Formula; Space group; System; Method; Remark; Result
a-Si₂₁.₄Zr₉Ga₈.₆O₃₆N₂₅; -; -; ML-r2SCAN+rVV10; a learned potential made the glass; Young modulus 133 GPa
Ca2Y2Mg5CuAs; P63/mmc; -; ML-DFT-r2SCAN; -; K0 42 GPa
amorphous Sb65Ga4Se31; -; -; ML-r2SCAN+rVV10; a learned potential made the glass; mass density (ρ) 5.7 g/cm3
Au₂Ni₃ (010); Cmce, orthorhombic; -; ML-RPBE; -; Ead of H using RPBE 0.1 eV
amorphous germanium-arsenic-selenium (25 at.% Ge, 27 at.% As and 48 at.% Se); -; -; ML-r2SCAN with HSE06's shift; "a learned potential made the glass; this method failed a lab check"; predicted optical gap E_opt from Tauc extrapolation 1.3 eV
Ba2CdO2Br2; C2/m; -; ML-r2SCAN+rVV10; -; hole effective mass mh* 4 m_e
MgO(100) [Fm3̄m] on NaCl(100) [Fm3̄m]; -; -; ML-r2SCAN+rVV10 with HSE06 band edges; -; valence band lineup (film measured from the substrate) 1.3 eV
InAlCl4; P212121; (001) surface, from the bulk band edges; ML-DFT-HSE06; -; IP 7.3 eV
Zn₅OS₄ (100); I4̄, tetragonal; from the bulk band edges; ML-DFT-HSE06; -; IP 6.7 eV
a-Si₂₇.₆Y₆.₉O₆₅.₅; -; -; ML-DFT-r2SCAN; a learned potential made the glass; static dielectric constant 6.0
a-Ga₃₀.₉Sr₇.₄Si₁.₆Al₁.₂O₅₈.₈; -; -; ML-r2SCAN+rVV10; a learned potential made the glass; mass density (ρ) 4.8 g/cm3
YOs₂; P6₃/mmc, hexagonal; -; ML-DFT-r2SCAN; -; K0 226 GPa
MgBi₂O₆; P3̄1m, trigonal; calculated at 300 K; ML-DFT-r2SCAN; -; lattice thermal conductivity κl in the absence of isotopic disorder 5 W m-1 K-1
P63mc GaN(11-20) on Fddd Sc2Se3(001); -; -; ML-r2SCAN+rVV10; this method failed a lab check; work of separation W_sep 1.1 J m-2
amorphous germanium-antimony-tellurium-selenium (3 at.% Ge, 8 at.% Sb, 79 at.% Te and 10 at.% Se); -; -; ML-r2SCAN+D3; a learned potential made the glass; predicted electronic band gap ignoring tail states 0.9 eV
Sc₂Co₃Sn₅; C2/c, monoclinic; -; ML-DFT-r2SCAN; -; enthalpy of formation -0.2 eV per atom